Properties predicted by machine learning (not first-principles results):

[ML-r2SCAN+rVV10] Al3Sc(111)/WO3(−101) (remark: this method failed a lab check): work of separation = 1.49 J/m²
[ML-r2SCAN+rVV10] TiAl(101) on Li-ended LiAlO2(101) (γ-LiAlO2 structure) (remark: this method failed a lab check): work of separation = 1.06 J/m²
[ML-r2SCAN+rVV10] Ag(111)/LiF(110) (remark: this method failed a lab check): work of separation = 0.47 J/m²
[ML-r2SCAN+rVV10] Be(0001)/VB(101) (remark: this method failed a lab check): work of separation = 3.71 J/m²